Surrogate-model predictions

- silicon, 1NN complex of one Al atom in place of a host Si atom with the Ga-on-Si substitution: estimated HSE06 (remark: shallow levels aren't counted) transition level above valence band (0/-1) 0.41 eV
- anatase TiO2, nearest-neighbour configuration of the Ta_Ti substitutional defect and the Y_Ti substitutional defect: ML-predicted HSE06 Fermi-level-dependent binding energy at the conduction band's bottom 0.03 eV
- monoclinic ZrO2 in P21/c, C_O-W_Zr complex: ML-HSE06 (remark: shallow levels aren't counted) +4/0 level, VBM-referenced 2.38 eV
- 4H-SiC, Mn interstitial, q = +2: surrogate HSE06 migration barrier 2.83 eV